| compound | symmetry | theory | estimated band gap [eV] |
|---|---|---|---|
| Mg2Mn2MoWN2 | R-3m | ML-r²SCAN | 0.0 |
| Al6Ba2HfO13 | R3m | ML-r²SCAN | 5.0 |